These calculated values have been blurred a little, so none is exact

approximate HSE06 predicts that barium substituting for hafnium next to tantalum on the hafnium site in monoclinic HfO2 (P21/c) has a -1/-2 ionization level above the VBM of 5.15 eV.
approximate HSE06 predicts that vanadium (V, which isn't a vacancy) on Si's site next to interstitial F in 4H-SiC (P63mc) has a transition level ε(2+/+) measured from the VBM of 0.53 eV.